## Cl6 Fe1 Pd1 (space group #15)
ML-r²SCAN+U+rVV10 shifted to the HSE06 gap results
direct absorption at 589 nm: 2 per μm